According to ML-r²SCAN, a neutral vacant scandium site (Va_Sc) in Al9 Ga9 Hf3 Sc3 Si2 (I-4m2) (Sc-rich) has a defect formation energy of 2.7 eV.

At the ML-r²SCAN level, ZrTi7O16 (Immm) shows an electron effective mass of 2.2 m0.